Estimates for ideal, clean interfaces

Compound & Method & Remark & Work of separation [J/m²] \\
\hline
cubic ZnTe(110)/t-HfO2(001) interface & ML-r2SCAN+rVV10 & - & 0.3 \\
cubic InP(110)/B3 BeTe(110) interface & ML-r2SCAN+rVV10 & - & 1.5 \\
anti-ThCr2Si2-type La2BiO2(101)/cubic TiRu(111) interface & ML-r2SCAN+rVV10 & - & 2.6 \\
orthorhombic Ni3B(010)/hexagonal SrCuAs(0001) interface & ML-r2SCAN+rVV10 & this method failed a lab check: work of separation & 2.1 \\
Zr(0001) on top of Mo-terminated Mo2B(001) & ML-r2SCAN+rVV10 & this method has passed no lab check, and failed one on pairs that react & 4.6 \\
Zn(0001) on top of Nb-terminated Nb2AlC(0001) & ML-r2SCAN+rVV10 & this method has passed no lab check, and failed one on pairs that react & 3.4 \\
hexagonal Mg(0001)/scheelite-type CaZnF4(101) interface & ML-r2SCAN+rVV10 & this method failed a lab check: work of separation & 1.5 \\
face-centered cubic Au(111)/α-W(110) interface & ML-r2SCAN+rVV10 & - & 4.1 \\
R-3m Bi(0001) on I4/mcm Zr2Ni(110) & ML-r2SCAN+rVV10 & - & 2.2 \\
P63/mmc Ru(10-10) on I4/mmm TaNi2(001) & ML-r2SCAN+rVV10 & - & 5.1 \\
cubic Laves phase ZrW2(100)/monoclinic NbSb2(001) interface & ML-r2SCAN+rVV10 & - & 3.9 \\
rhombohedral Fe2O3(0001)/cubic SrCl2(111) interface & ML-r2SCAN+rVV10 & - & 0.8 \\
P42/n Nb3Si(100) on P-421m BaSe3(100) & ML-r2SCAN+rVV10 & this method failed a lab check: work of separation & 2.9 \\
P6/mmm YSi2(11-20) on Fm-3m Au(110) & ML-r2SCAN+rVV10 & - & 2.5 \\
trigonal IrGe4(0001)/cubic ZrRh3(111) interface & ML-r2SCAN+rVV10 & - & 3.6 \\
cubic ScAl3(110)/tetragonal Nb3B2(111) interface & ML-r2SCAN+rVV10 & - & 3.5 \\
Cmc21 MoP2(010) on Cmcm LaRh(010) & ML-r2SCAN+rVV10 & - & 2.4 \\
Fd-3m LaMg2(110) on R-3m KSmS2(10-14) & ML-r2SCAN+rVV10 & this method failed a lab check: work of separation & 1.1 \\
P6/mmm YB2(10-11) on Fm-3m Rb2O(110) & ML-r2SCAN+rVV10 & this method failed a lab check: work of separation & 1.4 \\
Ni(001) on MoN(0001) (δ-MoN structure) & ML-r2SCAN+rVV10 & this method has passed no lab check, and failed one on pairs that react & 3.9 \\
hexagonal TaB2(10-11)/face-centered cubic Ag(100) interface & ML-r2SCAN+rVV10 & - & 2.2 \\
Na(110) on LiYF4(101) (scheelite structure) & ML-r2SCAN+rVV10 & this method failed a lab check: a work of adhesion's change between two substrates & 0.4 \\
CuZn(110) on top of Al2SiO5(101) & ML-r2SCAN+rVV10 & this method failed a lab check: a work of adhesion's change between two substrates & 0.7 \\
tetragonal TiH2(101)/orthorhombic NiSi(001) interface & ML-r2SCAN+rVV10 & - & 2.7 \\